These calculated values have been blurred a little, so none is exact.

The approximate PBE0 data give the (0/1−) acceptor level above the valence band for a pair made of a lutetium-on-hafnium substitution and a strontium-on-hafnium substitution (LuHf–SrHf) in monoclinic hafnium(IV) oxide (P21/c) (remark: the host may rearrange around Lu_Hf–Sr_Hf(0); the host may rearrange around Lu_Hf–Sr_Hf(-1)) as 1.27 eV.
Approximate r²SCAN | a pair made of an iron-on-gallium substitution and the nitrogen vacancy (FeGa–VN) in gallium mononitride (GaN) | (3+/2+) triple donor level above the valence band | -0.06 eV
For a system consisting of a pair made of substitutional arsenic and substitutional oxygen (AsC–OC) in cubic diamond (carbon) (remark: As_C–O_C(0) has rearranged away from the named sites), the approximate r²SCAN (1+/0) donor level above the valence band is about 1.07 eV.
We report the approximate r²SCAN (1+/0) donor level above the valence band for interstitial H next to interstitial N in 4H-SiC (P63mc) as 0.5 eV.
Based on approximate r²SCAN, the (6−/7−) transition level above the valence band for Sr on Hf's site next to Ta on Hf's site in HfO2 (Pca21) (remark: some electrons of Sr_Hf–Ta_Hf(-6) may be the host's own; Sr_Hf–Ta_Hf(-6) may not be converged; Sr_Hf–Ta_Hf(-7) may not be converged; some electrons of Sr_Hf–Ta_Hf(-7) may be the host's own) is estimated at 4.85 eV.
With exchange and correlation described by approximate HSE06, the (2−/4−) transition level above the valence band for Hf on Al's site next to Si on Al's site in α-Al2O3 (R-3c) (remark: Hf_Al–Si_Al(-4) can rearrange into a lower defect; some electrons of Hf_Al–Si_Al(-4) may be the host's own) is about 8.0 eV.
